# Values estimated by a neural network for possibly hypothetical materials (not simulated directly)

We ran ML-r²SCAN on orthorhombic Ba<sub>2</sub>Ag<sub>5</sub>In<sub>5</sub> [Amm2] and found that its elastic constant C<sub>66</sub> is 23.4 GPa.
We ran ML-r²SCAN on La4Zn10Ge3Pd13Rh12 [Pmmm] and found that its elastic constant C<sub>66</sub> is 61.5 GPa.